Machine-learning estimates, not calculations

1. MnGa(001) [P4/mmm] on a cadmium sulfide (10$\bar{1}$0) [P6$_3$mc] substrate: ML-predicted r2SCAN+rVV10 (remark: this method failed a lab check: work of separation) separation work 1.51 J m-2
2. gold(III) oxide (110) [Fdd2] on a NaInS$_2$(10$\bar{1}$4) [R$\bar{3}$m] substrate: ML-predicted r2SCAN+rVV10 separation work 1.99 J m-2
3. Cccm SrGa2Te4(010) on R-3m NaLuS2(0001): ML-predicted r2SCAN+rVV10 separation work 0.81 J m-2
4. LaRh(010) [Cmcm] on a ZrW$_2$(110) [Fd$\bar{3}$m] substrate: ML-predicted r2SCAN+rVV10 separation work 2.81 J m-2
5. aluminum(111)/lithium phosphate (010) stack: ML-predicted r2SCAN+rVV10 (remark: this method failed a lab check: a work of adhesion's change between two substrates) ideal work of separation (W$_{sep}$) 0.51 J m-2
6. KErTe$_2$(10$\bar{1}$4) [R$\bar{3}$m] on a lanthanum chromite (001) [Pnma] substrate: ML-predicted r2SCAN+rVV10 separation work 1.01 J m-2
7. silver(001)/calcium tungstate (001) stack: ML-predicted r2SCAN+rVV10 (remark: this method failed a lab check: a work of adhesion's change between two substrates) ideal work of separation (W$_{sep}$) 0.5 J m-2
8. yttrium disilicate (110) [C2/m] on a tungsten disulfide (0001) [P6$_3$/mmc] substrate: ML-predicted r2SCAN+rVV10 separation work 0.3 J m-2